Surrogate-model predictions

## β-Si3N4, C on N's site next to Mg on Si's site
ML-predicted HSE06 results
binding energy for E_F pinned at the valence band's top: 2.73 eV

## 4H-SiC, Te atom occupying a Si site next to a vacant Si site
ML-predicted HSE06 results
pair binding energy at total charge -1: 2.75 eV

## monoclinic ZrO2 in P21/c, Ba replacing a Zr atom paired with Sr substituting for Zr
estimated HSE06 results
neutral binding energy: 1.54 eV

## zinc-blende AlAs, Sr on Al's site next to interstitial H
ML-predicted HSE06 results
pair binding energy at total charge +1: 0.68 eV

## hexagonal La2O3 in P-3m1, Fe at an interstitial site with Cl on the O sublattice as its nearest neighbour
estimated HSE06 results
complex binding energy for total charge +5: -0.25 eV

## 2H-MoS2, Na_Mo-V_Mo complex
surrogate HSE06 results
binding energy of the neutral pair: 2.46 eV

## bixbyite In2O3, P occupying one O site directly beside one Mn atom in an interstitial position
estimated HSE06 results
charge-neutral pair binding energy: 1.57 eV

## 2H-WS2, Zn occupying one W site adjacent to Ge on the W sublattice
surrogate HSE06 results
pair binding energy at total charge 0: 0.31 eV

## diamond (carbon), defect pair of vanadium at a substitutional site and O at a substitutional site
surrogate HSE results
binding energy of the complex (positive if bound) for O_C′ + vanadium_C′ → (O_C-vanadium_C)′′: 4.07 eV

## zinc-blende GaAs in F-43m, Ti on Ga's site next to W on Ga's site
ML-predicted HSE06 results
Fermi-level-dependent binding energy at the valence band's top: -0.66 eV

## wurtzite ZnO, Fe_Zn-Ni_i complex
estimated HSE06 results
binding energy (attraction positive) for Fe_Zn(0) + Ni_i(0) → Fe_Zn–Ni_i(0): 0.37 eV

## wurtzite AlN in P63mc, Cd_Al substitutional defect as a nearest neighbour of the S-on-N substitution
ML-HSE06 results
binding energy (positive if they attract) (Cd_Al(-1) + S_N(+1) → Cd_Al–S_N(0)): 0.77 eV

## monoclinic HfO2, indium atom occupying a hafnium site paired with a V_Hf vacancy
ML-estimated HSE06 results
defect-pair binding energy for In_Hf(-1) + v_Hf(-2) → In_Hf–v_Hf(-3): 0.08 eV

## wurtzite GaN in P63mc, nearest-neighbour configuration of substitutional Hf on the Ga site and Sc at a site normally held by Ga
surrogate HSE06 results
binding energy with the Fermi level at the valence band's top: 0.1 eV

## crystalline InGaZnO4, with Ga and Zn ordered in rows, Re on Ga's site next to Sn on In's site
ML-estimated HSE06 results
binding energy for all-neutral constituents: -0.03 eV

## silicon, interstitial H next to interstitial Ni
ML-estimated HSE06 results
binding energy, neutral complex from neutral partners: 0.45 eV

## zinc-blende CdTe in F-43m, oxygen atom at an interstitial site beside a bromine atom occupying a tellurium site
estimated HSE06 results
binding energy associated with Br_Te(+1) + O_i(0) → Br_Te–O_i(+1): 0.3 eV

## rutile GeO2 in P42/mnm, nearest-neighbour configuration of one Ga atom in place of a host Ge atom and the Sn_Ge substitutional defect
estimated HSE06 results
pair binding energy at total charge 0: 0.02 eV

## h-BN in P63/mmc, F on N's site next to Li on B's site
ML-predicted HSE06 results
E_B (neutral): 7.18 eV

## monoclinic Ga2O3, C substituting for O with N substituting for O as its nearest neighbour
estimated HSE06 results
complex binding energy for total charge +4: 1.74 eV

## wurtzite BeO, Li_Be-F_i complex
surrogate HSE06 results
binding energy (positive if they attract) (Li_Be(-1) + F_i(-1) → Li_Be–F_i(-2)): -0.19 eV

## germanium, Sb_Ge-N_i complex
ML-predicted HSE06 results
energy lowering upon pairing, Sb_Ge(+1) + N_i(-1) → Sb_Ge–N_i(0): 0.57 eV

## zinc-blende GaSb, Al_Ga-C_Ga complex
ML-predicted HSE06 results
charge-neutral pair binding energy: 0.09 eV

## tetragonal SrTiO3 in I4/mcm, complex of substitutional boron on the strontium sublattice and an yttrium atom occupying a strontium site
estimated HSE06 results
complex binding energy for total charge 0: -0.01 eV